# Learned estimates of DFT results for real and hypothetical materials (not calculations)

[ML-DFT (r2SCAN)] Mg₂AlCr₂GaS₈ (P4̄3m): θD = 422 K
[ML-DFT (r2SCAN)] LiTl(CO₃)(OH)₂ (Cmcm): real part of the refractive index = 1.80
[ML-r2SCAN+U] Lu2Mo2O7 (Fd-3m): spin wave (SW) bandwidth WSW = 70 meV
[ML-r2SCAN+U] NaAg₃Pt₂(SeO₄)₆ (P1̄): atomic volume = 14.4 Å3/atom
[ML-DFT (r2SCAN)] Ho₅Te₄ (I4/m): elastic anisotropy index Aᵁ = 1.84
[ML-r2SCAN with HSE06 band edges] Ni₂In/SiGe(110) (remark: this method failed a lab check): ΦBp = 0.32 eV
[ML-DD-r2SCANH with spin-orbit coupling] Be₈Zn₂S₅O₅ (I4̄): lowest direct band-to-band transition energy minus band gap in DD-r2SCANH = 0.050 eV
[ML-DFT (r2SCAN)] Pd₂IrF₇ (C2/c): hole density-of-states effective mass = 9.1 m₀
[ML-DFT (r2SCAN)] Ag₂BaPu₂O₇ (I4/mmm): DOS effective mass md* of the conduction band = 10.3 m₀
[ML-r2SCAN and PBEsol+U] Sb₈As₄O₁₅ (R3): total intensity of the IR-active modes = 21843 km/mol
[ML-DFT (r2SCAN)] Ca₃SnSe₄ (Pm3̄m), 300 K: percentage contribution of four-phonon processes to the scattering of heat-carrying phonons = 23.9
[ML-DFT (r2SCAN)] AlB2-type ScZn₂: cohesive energy = 2.72 eV/atom